Formula	Symmetry	Functional	Perceptual lightness L*
Sc5Y2N7	Cmmm	ML-r2SCAN meta-GGA	60.0